O12TlW4 in #229 by ML-r2SCAN+U → volume-normalized absorption cross section of a small nanosphere in water (400–700 nm) 4.49 μm²/μm³
BaPdSeO6 in P312 by ML-r2SCAN → largest longitudinal piezoelectric stress constant 0.30 C m⁻²